Estimates, from a fitted model

# ML-estimated hardness [gigapascals]; ML-estimated highest optical phonon frequency [cm⁻¹]; ML-estimated formation enthalpy [eV/atom]; ML-estimated bulk modulus B [GPa]; ML-estimated shear modulus G [GPa]
aluminum molybdenum carbide AlMoC 6.6, 700, -0.29, 200, 116
GdCo$_{2.1}$Ni$_{2.9}$ intermetallic 4.1, 301, -0.24, 140, 60
Ga3In 1.3, 185, -0.04, 52, 16.6
hafnium phosphide Hf$_{2}$P 10, 349, -1.1, 150, 87
LaAg$_{0.4}$Au$_{0.6}$Sn$_{2}$ intermetallic (P4/nmm, #129) 2.3, 165, -0.67, 71, 27.9
KN (I41/acd) 1.1, 1396, -0.13, 21, 11.4
EuAl$_{1.55}$Ga$_{2.45}$ intermetallic 3.8, 298, -0.48, 58, 34.7
barium calcium magnesium germanide Ba$_{2}$Ca$_{3}$MgGe$_{3}$ 2.5, 237, -0.65, 37, 25.1